# Estimates from a network trained on simulations for known or invented materials (not calculations)

We ran ML-HSE06 on a Se antisite on the Sc site (Se$_\text{Sc}$) in PaScSe$_{4}$ (R$\bar{3}$m, #166) (remark: further charges may be stable) and found that its transition level above valence band (+1/0) is 0.55 eV.